{"compound": "Li₆ZrTi₂H₁₈O₁₈", "space_group": "P-3", "method": "ML-r2SCAN with spin–orbit coupling", "SOC-corrected r2SCAN band gap [eV]": 4.09}